Machine-learning estimates, not calculations

Q: What does estimated HSE06 give for the O-on-Hf substitution with a single Nb atom replacing Hf as its nearest neighbour in monoclinic HfO2?
A: The charge-conserving binding energy for Nb_Hf(+1) + O_Hf(+2) → Nb_Hf–O_Hf(+3) is 0.1 eV.